| Compound | Method | Remark | Formation energy [eV/atom] |
|---|---|---|---|
| Pb<sub>0.46</sub>Si<sub>0.46</sub>Y<sub>0.08</sub>O<sub>1.5</sub> glass | ML-r2SCAN+rVV10 | a learned potential made the glass | -2.5 |